Formula, Symmetry, Case, Theory, Remark, (1+/0) donor level above the valence band [eV]
Si2(CN2)N2, Aea2, point defect O_N, ML-DD-RSH-CAM, further charges may be stable, 3.80
MgAlAsSe, R3m, point defect V_As, ML-HSE06, further charges may be stable, 1.57
NiHf3S6, R3, point defect Ta_Hf, ML-HSE06, further charges may be stable, 0.99
Cd2OSe, I-42d, In on Cd's site, ML-r2SCAN with HSE06 band edges, further charges may be stable, 0.80